Values estimated by a neural network for materials that may not exist.

Within ML-r2SCAN+rVV10, Na2LiGdI6 (No. 5) is found to have a formation energy per atom of -1.50 eV atom⁻¹.